Estimated by a model fitted to DFT

{"compound": "rutile GeO2", "system": "F atom at an interstitial site beside Cd at a Ge site", "method": "ML-HSE06", "remark": "shallow levels aren't counted", "transition level above valence band (+1/0) [eV]": 0.28}
{"compound": "monoclinic HfO2", "system": "N_O-V_O complex", "method": "ML-predicted HSE06", "remark": "shallow levels aren't counted", "+6/+4 charge-state transition energy above the VBM [eV]": 0.9}
{"compound": "HfZrO4", "space_group": "Pc", "system": "Si on the Hf sublattice and a single S atom replacing O on neighbouring sites, an ordered alloy", "method": "estimated HSE06", "remark": "shallow levels aren't counted", "+6/+4 thermodynamic level (from VBM) [eV]": 1.12}
{"compound": "silicon", "system": "Cu interstitial beside Te in place of one Si atom", "method": "estimated HSE06", "remark": "shallow levels aren't counted", "transition level above valence band (+1/0) [eV]": 1.01}
{"compound": "wurtzite BeO", "space_group": "P63mc", "system": "C on O's site next to Si on Be's site", "method": "estimated HSE06", "remark": "shallow levels aren't counted", "transition level above valence band (-2/-4) [eV]": 9.4}
{"compound": "wurtzite AlN", "system": "Ca on Al's site next to W on Al's site", "method": "estimated HSE06", "remark": "shallow levels aren't counted", "position of the -1/-2 level above the VBM [eV]": 5.36}
{"compound": "β-Ga2O3", "system": "Zn_Ga-O_i complex", "method": "ML-estimated HSE06", "remark": "shallow levels aren't counted", "0/-1 level relative to the VBM [eV]": 2.09}
{"compound": "bixbyite Sc2O3", "system": "first-neighbour pair formed by interstitial Li and substitutional W on the Sc site", "method": "ML-HSE06", "remark": "shallow levels aren't counted", "E(+4/+3) − E_VBM [eV]": 2.13}
{"compound": "corundum (Al2O3)", "system": "Ge_Al-I_O pair", "method": "ML-estimated HSE06", "remark": "shallow levels aren't counted", "+3/+2 level, VBM-referenced [eV]": 0.17}
{"compound": "zinc-blende CdTe", "system": "1NN complex of substitutional In on the Cd site with substitutional Nb on the Cd site", "method": "estimated HSE06", "remark": "shallow levels aren't counted", "thermodynamic charge transition level (+2/+1) from the valence band [eV]": 1.12}
{"compound": "GaSb-I", "system": "single O atom replacing Sb with substitutional Al on the Ga site as its nearest neighbour", "method": "ML-predicted HSE06", "remark": "shallow levels aren't counted", "thermodynamic +1/-1 level above the valence band [eV]": 0.36}
{"compound": "rutile TiO2", "system": "nearest-neighbor pair of Sc at a Ti site and Sc in place of one Ti atom", "method": "ML-estimated HSE06", "remark": "shallow levels aren't counted", "+1/0 charge-state transition energy above the VBM [eV]": 0.29}